# Learned estimates of DFT results for possibly hypothetical materials (not first-principles results)

With ML-r2SCAN+rVV10, we obtain for ZnTe(110) [F-43m]/Cu(111) [Fm-3m] (remark: this method failed a lab check) a work of separation W_sep of 1.41 J/m².
Calculations on I41/a SrMoO4(001) on P-31m Li2ZrF6(10-10) with ML-r2SCAN+rVV10 (remark: this method failed a lab check) yield a work of separation W_sep of 0.62 J/m².
Calculations on DyH2(111) [Fm-3m]/Hf5Ge3(0001) [P63/mcm] with ML-r2SCAN+rVV10 (remark: this method failed a lab check) yield a work of separation W_sep of 2.07 J/m².
With ML-r2SCAN+rVV10, we obtain for BaTiO3(100) [Amm2]/Mo3Ga(110) [Pm-3n] (remark: this method failed a lab check) a work of separation W_sep of 2.90 J/m².
With ML-r2SCAN+rVV10, we obtain for Fd-3m Gd2Ti2O7(110) on Fd-3m Si(111) (remark: this method failed a lab check) a work of separation W_sep of 1.40 J/m².
With ML-r2SCAN+rVV10, we obtain for TiAlN2(001) [P4/mmm] [rock salt (100)]/NbN(10-11) [P-6m2], coincidence cell 2 (remark: this method failed a lab check) a work of separation W_sep of 3.71 J/m².
With ML-r2SCAN+rVV10, we obtain for AlN(11-20) [P63mc]/Y3Ge5(010) [Fdd2] (remark: this method failed a lab check) a work of separation W_sep of 1.55 J/m².
With ML-r2SCAN+rVV10, we obtain for CsF(100) [Fm-3m]/K2Se3(010) [Cmc21] (remark: this method failed a lab check) a work of separation W_sep of 0.39 J/m².
With ML-r2SCAN+rVV10, we obtain for GeO2(10-10) [P3121]/Ge2ON2(110) [Cmc21] (remark: this method failed a lab check) a work of separation W_sep of 3.07 J/m².
With ML-r2SCAN+rVV10, we obtain for MgBr2(0001) [P-3m1]/LaRhO3(100) [Pnma] (remark: this method failed a lab check) a work of separation W_sep of 0.31 J/m².
With ML-r2SCAN+rVV10, we obtain for LiBr(100) [Fm-3m]/SnSb2Te4(0001) [R-3m] (remark: this method failed a lab check) a work of separation W_sep of 0.22 J/m².
With ML-r2SCAN+rVV10, we obtain for FeSe2(101) [Pnnm]/Ba2OTe(001) [P4/nmm] (remark: this method failed a lab check) a work of separation W_sep of 0.43 J/m².
Calculations on I4/mmm SrGa4(103) on Fm-3m HgTe(100) with ML-r2SCAN+rVV10 (remark: this method failed a lab check) yield a work of separation W_sep of 1.23 J/m².
Calculations on MgMoN2(0001) [P63/mmc]/AgIn5Se8(001) [P-42m] with ML-r2SCAN+rVV10 (remark: this method failed a lab check) yield a work of separation W_sep of 1.70 J/m².
Calculations on Fmmm Cs2P3(111) on 6H SiC(0001)B with ML-r2SCAN+rVV10 (remark: this method failed a lab check) yield a work of separation W_sep of 1.04 J/m².
Calculations on BaTiSi3O9(0001) [P-6c2]/CaPtO3(110) [Cmcm] with ML-r2SCAN+rVV10 (remark: this method failed a lab check) yield a work of separation W_sep of 2.64 J/m².
With ML-r2SCAN+rVV10, we obtain for Mo(111) [Im-3m]/ZrSi(001) [Cmcm], coincidence cell 2 (remark: this method failed a lab check) a work of separation W_sep of 4.25 J/m².
With ML-r2SCAN+rVV10, we obtain for Ni2Si(101) [Pnma]/LaZn5(0001) [P6/mmm] (remark: this method failed a lab check) a work of separation W_sep of 3.33 J/m².
With ML-r2SCAN+rVV10, we obtain for Fm-3m LiF(100) on C2/m In2Si2O7(110) (remark: this method failed a lab check) a work of separation W_sep of 0.66 J/m².
Calculations on R-3c Zr3O(10-11) on Fm-3m NaCl(100) with ML-r2SCAN+rVV10 (remark: this method failed a lab check) yield a work of separation W_sep of 0.63 J/m².
With ML-r2SCAN+rVV10, we obtain for TaB(010) [Cmcm]/RbNdO2(10-14) [R-3m] (remark: this method failed a lab check) a work of separation W_sep of 1.63 J/m².
With ML-r2SCAN+rVV10, we obtain for P4/mmm NbIr(101) on Cmcm NaAlF4(010) (remark: this method failed a lab check) a work of separation W_sep of 0.47 J/m².
With ML-r2SCAN+rVV10, we obtain for CaIn2P2(0001) [P63/mmc]/BN(110) [F-43m] (remark: this method failed a lab check) a work of separation W_sep of 0.88 J/m².
Calculations on InTe(100) [Fm-3m]/ZnGe(111) [Pnma] with ML-r2SCAN+rVV10 (remark: this method failed a lab check) yield a work of separation W_sep of 0.84 J/m².